Estimates for ideal, clean interfaces

Crystal & Method & Ideal work of separation [J m⁻²] \\
\hline
cadmium diarsenide (100) on top of lanthanum copper oxyselenide (101) & ML-estimated r2SCAN+rVV10 & 0.64 \\
Bi2TeO6(010) on top of strontium titanate (100) & ML-estimated r2SCAN+rVV10 & 1.64 \\